Estimated by a model fitted to DFT

According to estimated r2SCAN+rVV10, the V₂AlC (0001) [P6₃/mmc]/V₃B₂ (100) [P4/mbm] interface has a work of separation of 5.29 J/m².
According to estimated r2SCAN+rVV10, P6/mmm NbB2(10-11) on Fm-3m LaS(100) has a work of separation of 1.92 J/m².
According to estimated r2SCAN+rVV10, P63/mmc Cr2AlC(0001) on Imm2 Cu2GeTe3(101) has a work of separation of 3.08 J/m².
At the estimated r2SCAN+rVV10 level, the TaNi₂ (001) [I4/mmm]/LaMg₂ (100) [Fd-3m] interface shows a work of separation of 3.29 J/m².